## lanthanum niobium germanide (LaNb$_{2}$Ge) (Cmcm, #63)
ML-r2SCAN results
elastic constant (C44): 40.4 GPa

## zirconium molybdenum boride (ZrMo$_{2}$B$_{6}$) (P6/mmm, #191)
ML-r2SCAN results
elastic constant (C44): 215.7 GPa

## ordered Hf$_{0.25}$Zr$_{0.75}$Si$_{2}$ (R3m, #160)
ML-r2SCAN results
elastic constant (C44): 108.5 GPa

## H1 Mo1 O4 Sm1 (P2$_{1}$/c, #14)
ML-r2SCAN results
elastic constant (C44): 40.5 GPa

## zinc nitride (Zn$_{5}$N$_{3}$) (P6$_{3}$/mmc, #194)
ML-r2SCAN results
elastic constant (C44): 38.0 GPa

## scandium molybdenum oxide (ScMoO$_{4}$) (C2/c, #15)
ML-r2SCAN+U results
elastic constant (C44): 75.8 GPa

## vanadium tin sulfide (VSn$_{2}$S$_{4}$) (Pbam, #55)
ML-r2SCAN results
elastic constant (C44): 19.1 GPa

## NpBi3 (I4/mmm)
ML-r2SCAN results
elastic constant (C44): 15.1 GPa

## Er1 O6 Sb1 Zr1 (P$\bar{3}$1c, #163)
ML-r2SCAN results
elastic constant (C44): 82.1 GPa

## TiInPt$_{2}$ intermetallic (P4/mmm, #123)
ML-r2SCAN results
elastic constant (C44): 62.2 GPa

## GdAgW2O8 (C2/m)
ML-r2SCAN results
elastic constant (C44): 40.3 GPa

## O3 S4 Y8 (C2/m, #12)
ML-r2SCAN results
elastic constant (C44): 63.4 GPa

## O12 Ru2 S3 (R$\bar{3}$, #148)
ML-r2SCAN results
elastic constant (C44): 50.4 GPa

## Zr8Sc3Re12Ge (P4/mmm)
ML-r2SCAN results
elastic constant (C44): 71.8 GPa

## sodium beryllium chloride (Na$_{2}$BeCl$_{4}$) (Pnma, #62)
ML-r2SCAN results
elastic constant (C44): 8.6 GPa

## copper iron platinum sulfide (Cu$_{6}$Fe$_{2}$PtS$_{8}$) (P$\bar{4}$m2, #115)
ML-r2SCAN results
elastic constant (C44): 28.8 GPa

## As1 Ga1 O7 Y2 (Imma, #74)
ML-r2SCAN results
elastic constant (C44): 114.9 GPa

## MoNb4O12 (P1)
ML-r2SCAN+U results
elastic constant (C44): 68.5 GPa

## MgCuAs (Pnma)
ML-r2SCAN results
elastic constant (C44): 42.3 GPa

## Mg$_{2}$Zn$_{2}$Co$_{3}$ intermetallic (Pmc2$_{1}$, #26)
ML-r2SCAN results
elastic constant (C44): 44.5 GPa

## NaAl(CS$_{3}$)(SH)$_{2}$ (Imma, #74)
ML-r2SCAN results
elastic constant (C44): 7.5 GPa

## V$_{5}$FeCo$_{2}$Ru$_{4}$ intermetallic (P$\bar{3}$m1, #164)
ML-r2SCAN results
elastic constant (C44): 99.0 GPa

## S2 Sb1 Sn2 Ti3 (Pmm2, #25)
ML-r2SCAN results
elastic constant (C44): 43.7 GPa

## chromium platinum oxide (CrPtO$_{4}$) (I4$_{1}$md, #109)
ML-r2SCAN+U results
elastic constant (C44): 111.2 GPa

## Al2 Mn3 Rh1 Si2 (P6mm, #183)
ML-r2SCAN results
elastic constant (C44): 82.4 GPa

## Ba6Sr4B5N10F5 (C2)
ML-r2SCAN results
elastic constant (C44): 23.0 GPa

## MgRh$_{5}$Zn$_{6}$ intermetallic (Immm, #71)
ML-r2SCAN results
elastic constant (C44): 95.4 GPa

## Ti4AgBi2 (Pmmm)
ML-r2SCAN results
elastic constant (C44): 44.6 GPa

## Zr$_{2}$Pd$_{3}$AlIn$_{2}$ intermetallic (P3m1, #156)
ML-r2SCAN results
elastic constant (C44): 47.3 GPa

## nickel manganese rhodium nitride (NiMnRhN) (Pmmm, #47)
ML-r2SCAN results
elastic constant (C44): 89.0 GPa

## Zn$_{3}$WMn$_{8}$ intermetallic (P3m1, #156)
ML-r2SCAN results
elastic constant (C44): 63.6 GPa

## C3 O1 S3 Sc8 (R$\bar{3}$m, #166)
ML-r2SCAN results
elastic constant (C44): 88.3 GPa